These calculated values have been blurred a little, so none is exact

formula  system  theory  binding energy of the complex (> 0 is attractive) for neutral pair from neutral constituents [eV]
2H-MoS$_{2}$  molybdenum-site vacancy paired with hydrogen in an interstitial position  approximate HSE06  2.33